Estimated by a model fitted to DFT

P63/mmc Ti2GaN(0001) on Fm-3m Mg2Ge(110); estimated r2SCAN+rVV10 (remark: this method failed a lab check: work of separation); work of separation 2.8 J/m²
P-6m2 LiPd(10-10) on an I4/mmm Mn2Au(103) substrate; estimated r2SCAN+rVV10; work of separation 3.2 J/m²
Pm-3m ScAl3(110) on I4/mmm In(110); estimated r2SCAN+rVV10; work of separation 1.9 J/m²
I4/m Zr5Te4(100) on a Pm-3m LaCd(110) substrate; estimated r2SCAN+rVV10; work of separation 1.1 J/m²
zirconium(0001)/calcium fluoride (110) (fluorite type); estimated r2SCAN+rVV10 (remark: this method failed a lab check: a work of adhesion's change between two substrates); work of separation 1 J/m²
I-42d silver gallium telluride (110) on an I41/a calcium tungstate (101) substrate; estimated r2SCAN+rVV10; work of separation 0.4 J/m²
Cmce Ga(100) on P42/n Ag4SiO4(101); estimated r2SCAN+rVV10 (remark: this method failed a lab check: work of separation); work of separation 1.6 J/m²
R3m potassium bromate (11-20) on a P21212 As2SO6(001) substrate; estimated r2SCAN+rVV10; work of separation 0.3 J/m²
Pm-3m TbZn(110) on P63/mmc MnTe(0001); estimated r2SCAN+rVV10 (remark: this method failed a lab check: work of separation); work of separation 1.4 J/m²
P21/c Pd7Se2(001) on I-42d CuBSe2(101); estimated r2SCAN+rVV10 (remark: this method failed a lab check: work of separation); work of separation 1.6 J/m²
P-3m1 nickel ditelluride (0001) on a P42/mnm dititanium nitride (111) substrate; estimated r2SCAN+rVV10; work of separation 2.5 J/m²
P4/mbm yttrium tetraboride (100) on a P63/mmc titanium(10-11) substrate; estimated r2SCAN+rVV10; work of separation 3.6 J/m²
I-42d CaGeN2(101) on P42/mnm GeO2(101); estimated r2SCAN+rVV10; work of separation 2.2 J/m²
Pm-3m MgPd(110) on a F-43m aluminum antimonide (110) substrate; estimated r2SCAN+rVV10 (remark: this method failed a lab check: work of separation); work of separation 1.6 J/m²
Fm-3m iridium(100) on a Cmcm Y3Ge4(001) substrate; estimated r2SCAN+rVV10; work of separation 4.3 J/m²
Fm-3m hafnium nitride (100) on an I4/mmm bismuth oxytelluride (103) substrate; estimated r2SCAN+rVV10 (remark: this method failed a lab check: work of separation); work of separation 2 J/m²
cobalt(0001)/B-terminated zirconium diboride (0001) (aluminium diboride type); estimated r2SCAN+rVV10 (remark: this method has passed no lab check, and failed one on pairs that react); work of separation 5.3 J/m²
Fm-3m yttrium dihydride (110) on an I-4 trinickel phosphide (110) substrate; estimated r2SCAN+rVV10; work of separation 2.1 J/m²
P6/mmm TaB2(10-11) on Fm-3m Cs2GeF6(110); estimated r2SCAN+rVV10 (remark: this method failed a lab check: work of separation); work of separation 0.7 J/m²
nickel(001)/gallium nitride (11−20) (wurtzite type); estimated r2SCAN+rVV10 (remark: this method failed its lab check); work of separation 2.7 J/m²
Fd-3m LiZn(100) on I4/mmm Hf3Te2(001); estimated r2SCAN+rVV10; work of separation 0.7 J/m²
Fm-3m rubidium oxide (111) on a Pm-3m cesium chloride (110) substrate; estimated r2SCAN+rVV10; work of separation 0.2 J/m²
I4/mcm Hf2Ge(101) on a Pm-3m Sr3SnO(100) substrate; estimated r2SCAN+rVV10; work of separation 1.6 J/m²
P63/mmc tantalum disulfide (0001) on a P6322 nickel nitride (11-21) substrate; estimated r2SCAN+rVV10; work of separation 1.7 J/m²
Cmcm nickel monoboride (010) on a Fm-3m PtSn2(110) substrate; estimated r2SCAN+rVV10; work of separation 1.9 J/m²
I-42d CaGeN2(110) on a R-3m SnSb2Te4(0001) substrate; estimated r2SCAN+rVV10; work of separation 0.4 J/m²
P6/mmm YCo5(11-21) on an Imma silicon triboride (100) substrate; estimated r2SCAN+rVV10 (remark: this method failed a lab check: work of separation); work of separation 4.2 J/m²
P-6m2 TaN(10-10) on Fd-3m Bi2Ru2O7(100); estimated r2SCAN+rVV10; work of separation 1 J/m²
Pa-3 palladium diantimonide (100) on a P42/mnm iridium oxide (110) substrate; estimated r2SCAN+rVV10; work of separation 2.1 J/m²
Pnnm ruthenium diantimonide (010) on an I-42d cadmium germanium arsenide (101) substrate; estimated r2SCAN+rVV10; work of separation 1 J/m²
I41/amd tin(101) on a R-3m bismuth(0001) substrate; estimated r2SCAN+rVV10; work of separation 0.6 J/m²
I4/mmm Ba2ZrO4(001) on a F-43m zinc telluride (110) substrate; estimated r2SCAN+rVV10; work of separation 0.4 J/m²